Rough figures, taken from calculations and perturbed at random

1. wurtzite GaN, Mg on Ga's site next to a vacancy of Ga: approximate HSE06 (remark: Mg_Ga–v_Ga can rearrange into a lower defect) complex binding energy for total charge -1 0.2 eV
2. α-quartz SiO2, As on Si's site next to a vacancy of Si: approximate HSE06 (remark: As_Si–v_Si(-3) may not be converged; As_Si–v_Si(-5) can rearrange into a lower defect; the host may rearrange around As_Si–v_Si(-5); As_Si–v_Si(-5) may not be converged) -3/-5 ionization level above the VBM 7.06 eV
3. α-Al2O3 (R-3c), Hf substituting for Al paired with an Al vacancy: approximate HSE06 0/-1 level relative to the VBM 1.41 eV
4. monoclinic ZrO2 (P21/c), N_O-V_O pair: approximate HSE06 (remark: the host may rearrange around N_O–v_O(+7); N_O–v_O(+7) may not be converged) energy lowering upon pairing, N_O(+5) + v_O(+2) → N_O–v_O(+7) -1.18 eV
5. monoclinic Ga2O3, In on the Ga site beside substitutional Be on the Ga sublattice: approximate HSE06 transition level above valence band (0/-1) 0.85 eV
6. zinc-blende InP, complex of a missing In atom and a vacant P site: approximate HSE06 0/-2 level, VBM-referenced 0.9 eV
7. monoclinic HfO2 (P21/c), Sr atom occupying a Hf site next to an extra, interstitial Cu atom: approximate HSE06 +1/0 charge-state transition energy above the VBM 0.65 eV
8. α-quartz GeO2, complex of substitutional Si on the Ge sublattice and Si at a Ge site: approximate HSE06 pair binding energy at total charge 0 -0.24 eV
9. β-Si3N4, V_Si-O_i pair: approximate HSE06 (remark: v_Si–O_i(-2) can rearrange into a lower defect; v_Si–O_i can rearrange into a lower defect; v_Si can rearrange into a lower defect; the host may rearrange around O_i(-2)) Fermi-level-dependent binding energy at mid-gap 0.91 eV
10. wurtzite AlN (P63mc), one O atom in place of a host N atom directly beside the Al vacancy: approximate HSE06 (remark: v_Al can rearrange into a lower defect) binding energy (Fermi level at the conduction band's bottom) 2 eV
11. 4H-SiC, S on C's site next to Ti on Si's site: approximate HSE06 binding energy (positive if they attract) (between neutral defects) 1.36 eV
12. zinc-blende GaAs (F-43m), As_Ga-Se_As pair: approximate HSE06 E_B (neutral) 0.74 eV
13. Hf0.5Zr0.5O2 in hafnia's polar orthorhombic form, with Hf and Zr in alternate (001) planes, substitutional W on the Hf site and the O vacancy on neighbouring sites: approximate HSE06 binding energy associated with W_Hf(0) + v_O(0) → W_Hf–v_O(0) 0.84 eV
14. wurtzite ZnO, Cu on Zn's site next to Li on Zn's site: approximate HSE06 (remark: Li_Zn probably holds its hole too weakly here) binding energy for E_F pinned at the conduction band's bottom -0.45 eV
15. silicon, bismuth in place of one silicon atom next to interstitial nitrogen: approximate HSE06 energy of the +2/+1 transition below the conduction band bottom 1 eV
16. orthorhombic Si2N2O, V_O-H_i pair: approximate HSE06 (remark: v_O–H_i(+3) is lower with its parts further apart) binding energy of the +3 complex -1.43 eV
17. BN (F-43m), complex of the V_B defect and O substituting for N at nearest-neighbour separation: approximate HSE06 (remark: v_B(-3) may not be converged) binding energy (positive if they attract) (O_N(+1) + v_B(-3) → O_N–v_B(-2)) 3.95 eV
18. rhombohedral LaAlO3, Ca_La-Ca_La pair: approximate HSE06 complex binding energy for total charge +1 0.28 eV
19. ZrSiO4 (I41/amd), mobile interstitial S with charge -2, zircon-type: approximate r2SCAN (remark: In r2SCAN a form with the displaced host atom further from the guest, or the host further rearranged, lies up to 0.7 eV below the lowest compact form) activation energy for migration (along [0 0 1]) 0.01 eV
20. InGaZnO4 (P2/m), Ga_Zn-N_O pair, an ordered alloy: approximate HSE06 ε(+1/0) − E_V 1.81 eV
21. SnO2 (P42/mnm), Si migration by the vacancy mechanism, rutile, on Sn's site, paired with a vacancy of Sn, charge -4: approximate r2SCAN rate-limiting migration barrier (along [0 0 1]) 2.33 eV
22. fluorite CaF2, interstitial F atom paired with Na at a site normally held by Ca at nearest-neighbour distance: approximate HSE06 stabilization energy of the pair in Na_Ca(-1) + F_i(-1) → Na_Ca–F_i(-2) -0.26 eV
23. bixbyite Y2O3, Ge(Y) diffusing via V(Y) [-2]: approximate r2SCAN kinetic barrier to long-range diffusion (in all three dimensions) 2.61 eV
24. zinc-blende CdTe, substitutional Na on the Cd site with the Ag_Cd substitutional defect as its nearest neighbour: approximate HSE06 stabilization energy of the pair in Ag_Cd(0) + Na_Cd(-1) + h⁺ → Ag_Cd–Na_Cd(0) 0.73 eV